Surrogate-model predictions

{"formula": "C-type Sc2O3", "case": "missing O atom paired with I incorporated on the O sublattice", "xc": "estimated HSE06", "remark": "shallow levels aren't counted", "(5+/3+) CTL above the VBM [eV]": 0.09}
{"formula": "HfZrO4", "sg": "No. 7", "case": "La incorporated on the Hf sublattice paired with Be incorporated on the Zr sublattice, ordered alloy", "xc": "estimated HSE06", "pair binding energy (energy cost of separating the pair) for (Be_Zr–La_Hf)^3- from Be_Zr^2- + La_Hf^- [eV]": 0.23}
{"formula": "alpha-SnO", "sg": "P4/nmm", "case": "C on O's site next to C on O's site", "xc": "ML-HSE06", "pair binding energy (energy cost of separating the pair) for (C_O–C_O)^4+ from C_O^0 + C_O^4+ [eV]": 2.39}
{"formula": "bixbyite Y2O3", "case": "Si incorporated on the Y sublattice paired with Be incorporated on the Y sublattice", "xc": "ML-HSE06", "remark": "shallow levels aren't counted", "(+/0) CTL above the VBM [eV]": 1.32}
{"formula": "InGaZnO4", "sg": "P2/m", "case": "Hf on Ga's site next to Li on Ga's site, an ordered alloy", "xc": "ML-HSE06", "pair binding energy (energy cost of separating the pair) for n-type limit, E_F = E_c [eV]": 1.04}
{"formula": "2H-AlN", "case": "interstitial Be paired with a missing Al atom", "xc": "ML-HSE06", "remark": "shallow levels aren't counted", "(0/-) CTL below the CBM [eV]": 3.25}
{"formula": "HfO2", "sg": "No. 29", "case": "interstitial Na paired with P incorporated on the O sublattice", "xc": "estimated HSE06", "remark": "shallow levels aren't counted", "(2+/0) CTL above the VBM [eV]": 2.45}
{"formula": "zinc-blende SiGe", "sg": "No. 216", "case": "Pt incorporated on the Si sublattice paired with O incorporated on the Ge sublattice, ordered alloy", "xc": "ML-HSE06", "pair binding energy (energy cost of separating the pair) for (O_Ge–Pt_Si)^- from O_Ge^0 + Pt_Si^- [eV]": 1.58}